Surrogate-model predictions for materials that may not exist (not simulated directly):

compound & symmetry & system & theory & E$_f$ (close antisite pair) [eV] \\
\hline
VAs (vanadium arsenide) & I4$_1$md & single As ↔ V site swap, charge: 0 & ML-DFT-r2SCAN & 6.08 \\
Ti3Mo & P4/mmm & Mo and Ti on each other's sites, charge: 0 & ML-DFT-r2SCAN & -0.11 \\
BaCu$_2$O$_3$ & Pmmn & single Ba ↔ Cu site swap, charge: 0 & ML-DFT-r2SCAN & 2.86 \\
NiIr$_2$Ga$_3$ & P4/mmm & single Ga ↔ Ir site swap, charge: 0 & ML-DFT-r2SCAN & 1.42 \\
C$_{28}$H$_{32}$N$_6$ & P$\bar{1}$ & single C ↔ H site swap, charge: 0 & ML-DFT-r2SCAN & 0.86 \\
Nb$_3$GeC & I4/mcm & single Ge ↔ Nb site swap, charge: 0 & ML-DFT-r2SCAN & 5.17 \\
MnFe$_4$Al$_2$P & I4/mcm & single Fe ↔ Mn site swap, charge: 0 & ML-DFT-r2SCAN & -0.10 \\
Ir$_2$CuZn$_4$ & R$\bar{3}$m & single Cu ↔ Ir site swap, charge: 0 & ML-DFT-r2SCAN & -0.15 \\
Y$_5$Au$_2$Te & I4/mcm & single Au ↔ Te site swap, charge: 0 & ML-DFT-r2SCAN & 0.88 \\
Ag$_2$SbS$_3$ & Cmc2$_1$ & single Ag ↔ Sb site swap, charge: 0 & ML-DFT-r2SCAN & 0.73 \\
AgGaO$_2$ (silver gallium oxide) & P6$_3$/mmc & single Ag ↔ Ga site swap, charge: 0 & ML-DFT-r2SCAN & 5.61 \\
TiCoGe$_2$ & Pbam & single Co ↔ Ge site swap, charge: 0 & ML-DFT-r2SCAN & 1.83 \\
CsRbPdTeO$_5$ & P2$_1$/m & single Rb ↔ Te site swap, charge: 0 & ML-DFT-r2SCAN & 4.62 \\
TeSe$_2$O$_6$ & P2$_1$/c & single Se ↔ Te site swap, charge: 0 & ML-DFT-r2SCAN & 0.18 \\
Th2GeN2 & I4/mmm & Ge and Th on each other's sites, charge: 0 & ML-DFT-r2SCAN & 7.26 \\
BiSr2VO6 & Cmcm & Bi and Sr on each other's sites, charge: 0 & ML-DFT-r2SCAN & 1.13 \\
ordered Zn$_{0.8}$Hg$_{0.2}$Se & R3m & single Hg ↔ Zn site swap, charge: 0 & ML-DFT-r2SCAN & -0.10 \\
Rb$_2$Al$_2$SeS$_3$ & C2 & single Rb ↔ Al site swap, charge: 0 & ML-DFT-r2SCAN & 3.88 \\
RbIrS$_2$ & R$\bar{3}$m & single S ↔ Ir site swap, charge: 0 & ML-r2SCAN+rVV10 & 5.31 \\
In2Ta3TeS6 & Pm & In and Te on each other's sites, charge: 0 & ML-DFT-r2SCAN & 1.95 \\
Lu$_3$TiN$_4$ & Pm$\bar{3}$m & single Lu ↔ Ti site swap, charge: 0 & ML-DFT-r2SCAN & -0.25 \\
NaIn$_2$AgTe$_4$ & P1 & single Ag ↔ In site swap, charge: 0 & ML-DFT-r2SCAN & 0.69 \\
YPd$_5$Ga$_2$ & Immm & single Ga ↔ Pd site swap, charge: 0 & ML-DFT-r2SCAN & 1.14 \\
AlV2N3 & P21 & V and N on each other's sites, charge: 0 & ML-DFT-r2SCAN & 9.31 \\
VSi$_2$ (vanadium disilicide) & P6$_4$22 & single Si ↔ V site swap, charge: 0 & ML-DFT-r2SCAN & 4.34 \\
MgN & P$\bar{6}$m2 & single N ↔ Mg site swap, charge: 0 & ML-DFT-r2SCAN & 7.70 \\
VGa3 & I4/mmm & Ga and V on each other's sites, charge: 0 & ML-DFT-r2SCAN & 3.10 \\
BaYAlTiO6 & Pc & Y and Ba on each other's sites, charge: 0 & ML-DFT-r2SCAN & 0.56 \\
Sr3Al5 & P63/mmc & Sr and Al on each other's sites, charge: 0 & ML-DFT-r2SCAN & 2.20 \\
AlCo$_2$ & P6$_3$/mmc & single Co ↔ Al site swap, charge: 0 & ML-DFT-r2SCAN & 0.52 \\
CdSe (cadmium selenide) & P3$_2$21 & single Cd ↔ Se site swap, charge: 0 & ML-r2SCAN+rVV10 & 3.69 \\
NiAl$_2$Si$_2$ & Immm & single Al ↔ Si site swap, charge: 0 & ML-DFT-r2SCAN & 0.52 \\